1. film of ZnF2(100) on CuInSe2(110): ML-r2SCAN+rVV10 with HSE06 band edges valence-band edge of the film above that of the substrate -4.22 eV
2. R-3m Sb2Te3(0001) on Pnma TaVO5(101): ML-r2SCAN+rVV10 with HSE06 band edges valence-band edge of the film above that of the substrate 3.44 eV
3. film of Li2ZrF6(10-10) on Li2Se(110): ML-r2SCAN+rVV10 with HSE06 band edges valence-band edge of the film above that of the substrate -5.83 eV
4. P4/nmm LaOCl(001) on Pm-3m SrTiO3(110): ML-r2SCAN+rVV10 with HSE06 band edges valence-band edge of the film above that of the substrate -0.50 eV
5. film of KPrO2(10-14) on BiPO4(0001): ML-r2SCAN+rVV10 with HSE06 band edges (remark: 4f levels left out) valence-band edge of the film above that of the substrate 0.85 eV
6. film of GaS(0001) on Ca2SnO4(010): ML-r2SCAN+rVV10 with HSE06 band edges valence-band edge of the film above that of the substrate 0.52 eV
7. film of TeO3(10-11) on GeSe(100): ML-r2SCAN+rVV10 with HSE06 band edges valence-band edge of the film above that of the substrate -2.70 eV
8. R-3c InF3(10-11) on R-3 MnTiO3(0001): ML-r2SCAN+rVV10 with HSE06 band edges valence-band edge of the film above that of the substrate -4.25 eV
9. film of LaVO4(001) on monoclinic BiVO4(010): ML-r2SCAN+rVV10 with HSE06 band edges valence-band edge of the film above that of the substrate -0.94 eV
10. P21/c LaTaO4(001) on F-43m InP(110): ML-r2SCAN+rVV10 with HSE06 band edges valence-band edge of the film above that of the substrate -2.71 eV
11. film of ThCl4(100) on In2O3(110): ML-r2SCAN+rVV10 with HSE06 band edges valence-band edge of the film above that of the substrate -0.14 eV
12. film of PbClF(001) on Bi2O2Te(103): ML-r2SCAN+rVV10 with HSE06 band edges valence-band edge of the film above that of the substrate -3.02 eV
13. film of trigonal GeO2(10-10) on InN(10-10): ML-r2SCAN+rVV10 with HSE06 band edges valence-band edge of the film above that of the substrate -2.38 eV
14. film of AlTaO4(010) on RbI(100): ML-r2SCAN+rVV10 with HSE06 band edges valence-band edge of the film above that of the substrate -0.76 eV
15. P-3m1 TiS2(0001) on R-3c AlF3(10-14): ML-r2SCAN+rVV10 with HSE06 band edges valence-band edge of the film above that of the substrate 6.68 eV
16. P63mc CdS(11-20) on I-43d Sc4C3(100): ML-r2SCAN+rVV10 with HSE06 band edges valence-band edge of the film above that of the substrate -2.05 eV
17. film of BaZrO3(100) on TeO2(100): ML-r2SCAN+rVV10 with HSE06 band edges valence-band edge of the film above that of the substrate -0.02 eV
18. film of AgYTe2(001) on SnO2(100), lattice match 2: ML-r2SCAN+rVV10 with HSE06 band edges valence-band edge of the film above that of the substrate 3.32 eV
19. film of TiNiSn(110) on GaAs(110): ML-r2SCAN+rVV10 with HSE06 band edges valence-band edge of the film above that of the substrate 0.33 eV
20. P-3m1 CaI2(0001) on Fm-3m PbSe(111): ML-r2SCAN+rVV10 with HSE06 band edges valence-band edge of the film above that of the substrate -2.92 eV
21. film of YNiSb(110) on Si(110), lattice match 2: ML-r2SCAN+rVV10 with HSE06 band edges valence-band edge of the film above that of the substrate 0.27 eV
22. film of YScO3(001) on BaSrTi2O6(110) [perovskite (100)]: ML-r2SCAN+rVV10 with HSE06 band edges valence-band edge of the film above that of the substrate 0.15 eV
23. film of Te4O9(0001) on LaCuOS(101): ML-r2SCAN+rVV10 with HSE06 band edges valence-band edge of the film above that of the substrate -2.59 eV
24. Fm-3m Na2S(111) on P41212 TeO2(100): ML-r2SCAN+rVV10 with HSE06 band edges valence-band edge of the film above that of the substrate 0.92 eV
25. film of GaSb(110) on K2O(111): ML-r2SCAN+rVV10 with HSE06 band edges valence-band edge of the film above that of the substrate 0.17 eV
26. film of tetragonal GeO2(100) on ZnGeO3(0001): ML-r2SCAN+rVV10 with HSE06 band edges valence-band edge of the film above that of the substrate -2.53 eV
27. film of hexagonal GaN(11-20) on MoSe2(0001), lattice match 2: ML-r2SCAN+rVV10 with HSE06 band edges valence-band edge of the film above that of the substrate -0.97 eV
28. film of Cu3NbSe4(110) on SnO2(100), lattice match 2: ML-r2SCAN+rVV10 with HSE06 band edges valence-band edge of the film above that of the substrate 2.74 eV
29. film of Sr2NBr(10-14) on Si(100), lattice match 2: ML-r2SCAN+rVV10 with HSE06 band edges valence-band edge of the film above that of the substrate -0.95 eV
30. film of MgO(100) on CaGeO3(001) (Pnma): ML-r2SCAN+rVV10 with HSE06 band edges valence-band edge of the film above that of the substrate 1.07 eV
31. film of Ga2AsP(100) [zincblende (110)] on cubic PbTiO3(100): ML-r2SCAN+rVV10 with HSE06 band edges valence-band edge of the film above that of the substrate 1.73 eV
32. film of RbCaF3(100) on CuGaS2(110): ML-r2SCAN+rVV10 with HSE06 band edges valence-band edge of the film above that of the substrate -4.10 eV